Surrogate-model predictions

formula	space group	case	theory	remark	result
ZnTe	F-43m	Li on Zn's site next to a vacancy of Zn	ML-HSE06	-	complex binding energy (> 0 is attractive) for neutral pair from neutral constituents 0.35 eV
m-HfO<sub>2</sub>	-	In–Re complex (In<sub>Hf</sub>–Re<sub>Hf</sub>)	ML-HSE06	-	complex binding energy (> 0 is attractive) for (In<sub>Hf</sub>-Re<sub>Hf</sub>)[+1] from In<sub>Hf</sub>[-1] + Re<sub>Hf</sub>[+2] 0.56 eV
wurtzite GaN	P63mc	Be on Ga's site next to K on Ga's site	ML-predicted HSE06	-	complex binding energy (> 0 is attractive) for E<sub>F</sub> at the CBM -0.41 eV
tungstenite (WS<sub>2</sub>)	P6<sub>3</sub>/mmc	Ag–K complex (Ag<sub>W</sub>–K<sub>W</sub>)	ML-HSE06	-	complex binding energy (> 0 is attractive) for (Ag<sub>W</sub>-K<sub>W</sub>)[-1] from Ag<sub>W</sub>[0] + K<sub>W</sub>[-1] 1.57 eV
c-Si	-	Se–Mn complex (Se<sub>Si</sub>–Mn<sub>i</sub>)	ML-predicted HSE06	shallow levels aren't counted	ε(+1/0) − E<sub>v</sub> 1.05 eV
hexagonal BN	-	Li–Mn complex (Li<sub>i</sub>–Mn<sub>i</sub>)	estimated HSE06	-	complex binding energy (> 0 is attractive) for (Li<sub>i</sub>-Mn<sub>i</sub>)[-1] from Li<sub>i</sub>[-1] + Mn<sub>i</sub>[0] 1.6 eV
monoclinic ZrO<sub>2</sub>	P2<sub>1</sub>/c	Ga–C complex (Ga<sub>Zr</sub>–C<sub>i</sub>)	estimated HSE06	-	complex binding energy (> 0 is attractive) for (Ga<sub>Zr</sub>-C<sub>i</sub>)[-1] from Ga<sub>Zr</sub>[-1] + C<sub>i</sub>[0] 1.02 eV
3C-SiC	-	Ni<sub>i</sub> migration, 2+ charge state	ML-predicted HSE06	-	migration barrier 2.9 eV
diamond-cubic Ge	-	Re<sub>i</sub> migration, neutral charge state	ML-HSE06	-	migration barrier 0.92 eV
β-Ga<sub>2</sub>O<sub>3</sub>	C2/m	Sr–Zr complex (Sr<sub>Ga</sub>–Zr<sub>Ga</sub>)	estimated HSE06	-	complex binding energy (> 0 is attractive) for neutral pair from neutral constituents 3.8 eV
θ-Al<sub>2</sub>O<sub>3</sub>	-	C–Cl complex (C<sub>i</sub>–Cl<sub>i</sub>)	estimated HSE06	shallow levels aren't counted	E<sub>c</sub> − ε(+1/0) 3.37 eV
quartz (SiO<sub>2</sub>)	P3<sub>2</sub>21	Mg–vacancy complex (Mg<sub>Si</sub>–V<sub>Si</sub>)	ML-HSE06	-	complex binding energy (> 0 is attractive) for E<sub>F</sub> at the VBM 3.46 eV
HfZrO4	Pc	In on Hf's site next to interstitial Co, an ordered alloy	ML-estimated HSE06	shallow levels aren't counted	ε(-1/-2) − E<sub>v</sub> 5.01 eV
zinc-blende GaP	-	Ru<sub>i</sub> migration, 1+ charge state	estimated HSE06	-	migration barrier 0.93 eV
InGaZnO<sub>4</sub>	P2/m	Re–W complex (Re<sub>Ga</sub>–W<sub>Zn</sub>), an ordered alloy	ML-predicted HSE06	shallow levels aren't counted	ε(+7/+6) − E<sub>v</sub> 0.86 eV
hexagonal La<sub>2</sub>O<sub>3</sub>	P-3m1	Ta–C complex (Ta<sub>La</sub>–C<sub>i</sub>)	ML-HSE06	-	complex binding energy (> 0 is attractive) for neutral pair from neutral constituents 3.47 eV